compound; symmetry; system; functional; remark; result
cubic TiN(100) on top of cubic GaAs(110); -; -; ML-r2SCAN+rVV10 with HSE06 band edges; this method failed a lab check; electron barrier 0.8 eV
cubic SrMg(100)/cubic CeO2(110) interface; -; -; ML-r2SCAN+rVV10; this method failed a lab check; work of separation 2.3 J/m²
monolayer α-In2Se3 (octahedral In down) on CoSi2(111); -; -; ML-r2SCAN+rVV10 with HSE06 band edges; this method failed a lab check; electron barrier -0.4 eV
amorphous Sb93Sc7 oxide; -; -; ML-r2SCAN; a learned potential made the glass; predicted gap with tail states 2.4 eV
TiNi; Cmcm, no. 63; (001) surface; ML-r2SCAN; -; work function 4.2 eV
CdHfO3; R-3; O migration by the vacancy mechanism, charge: -2, path: the easiest; ML-HSE06 on a learned potential's paths; -; migration barrier 0.9 eV
K3GaO3; C2/m; -; ML-GW (G0W0@r2SCAN); -; predicted band gap 5.5 eV
SiO2 covered by crystalline V3MoN4; -; -; ML-r2SCAN; a learned potential made the glass; unrelaxed work of separation 0.7 J/m²
SrHf2O5; Cmmm, no. 65; (111) surface; ML-r2SCAN; -; ionization potential 5.7 eV
MgPdPt2O6; Cmmm, no. 65; at T = 300 K; ML-r2SCAN; -; isotopically pure lattice thermal conductivity 31 W/(m K)
RbTaO2; P63/mmc, no. 194; (0001) surface; ML-r2SCAN; -; surface energy 0.4 J/m2
CrB/AlGaN2(000-1); -; -; ML-r2SCAN with HSE06 band edges; this method failed a lab check; electron barrier 1.3 eV
amorphous Si82Mg18 oxynitride with 27% N; -; -; an ML model of a learned potential; -; density 2.6 g/cm³
largely disordered AgTi on amorphous SiO2; -; -; ML-r2SCAN; "a learned potential made the glass; this method failed a lab check"; effective work function 3.8 eV
CaZnO2; P4/mmm, no. 123; (110) surface; ML-r2SCAN; -; ionization potential 4.2 eV
Ga5Bi4S; I4/m, no. 87; (001) surface; ML-r2SCAN+rVV10; -; surface energy 0.4 J/m2
MgPt3O6; Cmmm, no. 65; oxygen vacancy; ML-DD-RSH-CAM; further charges may be stable; transition level above valence band (0/-1) 0.5 eV
Al4Ga2Te9; Cmcm, no. 63; (310) surface; ML-r2SCAN; -; surface energy 0.3 J/m2
a-(Ta2O5)0.361(GeO2)0.639; -; -; ML-r2SCAN; a learned potential made the glass; predicted gap with tail states 3.8 eV
HfO2 covered by largely disordered AlY, interfacial oxygen 4.5 nm⁻²; -; -; ML-r2SCAN; a learned potential made the glass; unrelaxed work of separation 3.4 J/m²
amorphous La62Al38 oxide; -; -; ML-r2SCAN with HSE06's shift; "a learned potential made the glass; this method failed a lab check"; predicted Tauc gap 5.4 eV
SrGa2O4; Fd-3m, no. 227; -; ML-r2SCAN; without LO-TO splitting; highest zone-center phonon 674 cm-1
MgCoIrS4; Imma, no. 74; -; ML-r2SCAN; -; bulk modulus 107 GPa
CaMoO4; P2/c, no. 13; -; ML-r2SCAN; -; static dielectric constant 14
monoclinic MoO2(010) on top of tetragonal ThOTe(001); -; -; ML-r2SCAN+rVV10 with HSE06 band edges; this method failed a lab check; electron barrier 0.6 eV
VCrCo2Ni2O8; P21/m; -; ML-r2SCAN; without LO-TO splitting; highest zone-center phonon 748 cm-1
Be3PoBr4; I-4m2, no. 119; -; ML-r2SCAN+rVV10; -; shear modulus 16 GPa
CdSe/In0.625Ga0.375As0.625Sb0.375 heterostructure, strained to InAs (110); -; -; ML-HSE06 + SOC; this method failed a lab check; hole barrier from the first layer into the second -1.2 eV
Ga4InBi; Pmmn, no. 59; -; ML-HSE06; -; predicted band gap 0.0 eV
amorphous Te46Bi28Se26; -; -; ML-r2SCAN+rVV10; a learned potential made the glass; Young's modulus 22 GPa
a-(HfO2)0.667(Ta2O5)0.253(B2O3)0.08; -; -; ML-r2SCAN; a learned potential made the glass; static dielectric constant 17
L21 TbAg2In; -; -; ML-r2SCAN; -; resistivity at 300 K 20 μΩ cm